Estimated by a model fitted to DFT

I4/mcm dicobalt boride (101)/Im-3m chromium (100) junction; ML-predicted r2SCAN+rVV10; ideal work of separation (W_sep) 3.95 J/m2
R-3m boron subphosphide (01-12)/P3₁21 barium zincate (0001) junction; ML-predicted r2SCAN+rVV10; ideal work of separation (W_sep) 1.67 J/m2
P-6m2 TaN(10-10) on Fm-3m GeTe(100); ML-predicted r2SCAN+rVV10 (remark: this method failed a lab check: work of separation); ideal work of separation (W_sep) 0.97 J/m2
P42/mnm CrO2(101) on Fm-3m Rh(111); ML-predicted r2SCAN+rVV10; ideal work of separation (W_sep) 2.47 J/m2
Pnma strontium zinc oxide (001)/Fd-3m cobalt aluminate (111) junction; ML-predicted r2SCAN+rVV10; ideal work of separation (W_sep) 1.83 J/m2
Hf-terminated hafnium diboride (0001) (aluminium diboride type)–cobalt (0001) interface; ML-predicted r2SCAN+rVV10 (remark: this method has passed no lab check, and failed one on pairs that react); separation work 5.18 J/m2
R-3m Pt2Te3(0001) on Cmcm ZrTe5(010); ML-predicted r2SCAN+rVV10; ideal work of separation (W_sep) 0.26 J/m2
P63/mmc Ru(0001) on P21/m TaSe3(001); ML-predicted r2SCAN+rVV10; ideal work of separation (W_sep) 2.14 J/m2
strontium molybdate (001) (scheelite type)–iridium (001) interface; ML-predicted r2SCAN+rVV10 (remark: this method failed a lab check: a work of adhesion's change between two substrates); separation work 0.94 J/m2
I4/mmm In(101) on Fd-3m NdMg2(110); ML-predicted r2SCAN+rVV10; ideal work of separation (W_sep) 1.83 J/m2
P6₃/mmc Ti₂GaN (0001)/Fm-3m lithium antimonide (110) junction; ML-predicted r2SCAN+rVV10 (remark: this method failed a lab check: work of separation); ideal work of separation (W_sep) 2.17 J/m2
I-42d silver gallium sulfide (101)/Pnma strontium hafnate (010) junction; ML-predicted r2SCAN+rVV10; ideal work of separation (W_sep) 0.99 J/m2